Learned estimates of DFT results for possibly hypothetical materials:

Task: estimate the ML-r²SCAN result for Li2CoO4 [I4/mmm].
Answer: mean phonon frequency 384 cm-1

Task: estimate the ML-r²SCAN+rVV10 result for P42/mnm TiO2(110) on top of Pnma TlAgTe(100).
Answer: shortest distance across 2.6 Å

Task: estimate the ML-r²SCAN with HSE06 band edges result for TiCo3 deposited on 3C-SiC(001) (remark: this method failed a lab check).
Answer: hole barrier 1.7 eV

Task: estimate the ML-r²SCAN result for Ba3ScCo4Rh4 [R-3m].
Answer: lowest plasma frequency 1.1 eV